Machine-learning estimates, not calculations

ML-HSE06 gives one N atom in an interstitial position directly beside a single Y atom replacing Ga in wurtzite GaN (P63mc) (remark: shallow levels aren't counted) an energy of the 0/-1 transition above the valence band top of 2.41 eV.
surrogate HSE06 predicts that a Lu atom occupying an Al site next to a vacant Al site in zinc-blende AlAs (F-43m) (remark: shallow levels aren't counted) has a thermodynamic -1/-2 level above the valence band of 1.07 eV.
ML-HSE06 gives the K_Ga-Cu_i complex in cubic GaAs (remark: shallow levels aren't counted) a thermodynamic +1/0 level above the valence band of 0.22 eV.
ML-predicted HSE06 gives Mn substituting for Hf next to As on the O sublattice in HfO2 (Pca21) (remark: shallow levels aren't counted) a position of the +7/+6 level above the VBM of 0.29 eV.
estimated HSE06 predicts that the C-on-Zr substitution as a nearest neighbour of the P_Si substitutional defect in ZrSiO4 (I41/amd) (remark: shallow levels aren't counted) has a transition level above valence band (+2/+1) of 0.42 eV.
estimated HSE06 predicts that Zn substituting for Zr beside a Sn_Zr substitution in monoclinic ZrO2 (remark: shallow levels aren't counted) has an energy of the +2/+1 transition above the valence band top of 0.23 eV.
ML-estimated HSE06 gives a nearest-neighbor pair of a Li atom at an interstitial site and S in place of one C atom in C (Fd-3m) (remark: shallow levels aren't counted) a ε(0/-1) − E_V of 4.69 eV.
ML-estimated HSE06 gives a complex of titanium at a germanium site and an extra, interstitial manganese atom in diamond-cubic Ge (Fd-3m) (remark: shallow levels aren't counted) a ε(+2/+1) above the valence band maximum of 0.23 eV.
estimated HSE06 predicts that one Sn atom in place of a host Al atom paired with the As-on-N substitution at nearest-neighbour distance in w-AlN (remark: shallow levels aren't counted) has a ε(+1/-1) − E_V of 4.29 eV.
ML-predicted HSE06 predicts that an interstitial N atom in the first coordination shell of Cl occupying one C site in 4H-SiC (P63mc) (remark: shallow levels aren't counted) has a 0/-1 level, VBM-referenced of 2.93 eV.
estimated HSE06 gives barium substituting for yttrium paired with a cadmium atom occupying an yttrium site in bixbyite Y2O3 (remark: shallow levels aren't counted) a -1/-2 level, VBM-referenced of 1.49 eV.
surrogate HSE06 predicts that a Br atom occupying an O site next to interstitial Fe in anatase TiO2 (I41/amd) (remark: shallow levels aren't counted) has a ε(+4/+3) above the valence band maximum of 1.47 eV.
surrogate HSE06 gives S on O's site next to interstitial Mn in hafnon, HfSiO4 (remark: shallow levels aren't counted) a transition level above valence band (-2/-3) of 7.19 eV.
ML-HSE06 gives F on O's site next to Se on O's site in quartz-type GeO2 (remark: shallow levels aren't counted) a +2/+1 charge-state transition energy above the VBM of 0.82 eV.
ML-HSE06 predicts that the Nb_Zn-V_Zn complex in ZnTe (F-43m) (remark: shallow levels aren't counted) has a transition level above valence band (-1/-2) of 1.84 eV.
ML-predicted HSE06 gives the Te_O-Na_i pair in alpha-quartz SiO2 (P3221) (remark: shallow levels aren't counted) a location of ε(+3/+1) above the valence band edge of 0.52 eV.
ML-estimated HSE06 gives a single N vacancy and substitutional Mg on the B site on neighbouring sites in c-BN (remark: shallow levels aren't counted) a -1/-2 level relative to the VBM of 5.23 eV.
ML-estimated HSE06 gives the 1NN complex of La substituting for Zn with one Se atom in place of a host O atom in InGaZnO4 (P2/m) (an ordered alloy) (remark: shallow levels aren't counted) a transition level above valence band (+3/+2) of 0.57 eV.
surrogate HSE06 gives a copper interstitial beside substitutional gallium on the magnesium sublattice in rock-salt MgO (remark: shallow levels aren't counted) a transition level above valence band (+3/+2) of 1.96 eV.
ML-HSE06 predicts that Ga at a site normally held by O immediately neighbouring an extra Fe atom between lattice sites in theta-Al2O3 (C2/m) (remark: shallow levels aren't counted) has a location of ε(+5/+4) above the valence band edge of 1.33 eV.
ML-HSE06 predicts that a nearest-neighbor pair of substitutional Na on the Hf sublattice and Ca in place of one Hf atom in HfZrO4 (Pc) (an ordered alloy) (remark: shallow levels aren't counted) has a -2/-3 level relative to the VBM of 1.53 eV.
ML-estimated HSE06 predicts that the Ga monovacancy as a nearest neighbour of one B atom in place of a host Ga atom in β-Ga2O3 (remark: shallow levels aren't counted) has a ε(+1/-1) − E_V of 1.43 eV.
ML-estimated HSE06 gives P at a site normally held by Se as a nearest neighbour of Zr substituting for W in 2H-WSe2 (P63/mmc) (remark: shallow levels aren't counted) a 0/-1 charge-state transition energy above the VBM of 0.32 eV.
ML-predicted HSE06 gives a nearest-neighbor pair of interstitial H and a Zr atom occupying a Si site in β-Si3N4 (remark: shallow levels aren't counted) a (+1/-1) level measured from the valence band maximum of 3.01 eV.
ML-HSE06 gives Fe on Sn's site next to Li on Sn's site in α-SnO (P4/nmm) (remark: shallow levels aren't counted) a ε(+1/0) referenced to the valence band edge of 0.08 eV.
estimated HSE predicts that a substitutional tin impurity at the indium site next to the vanadium interstitial in ZB InP (remark: shallow levels aren't counted) has a transition level above valence band (+2/+1) of 0.9 eV.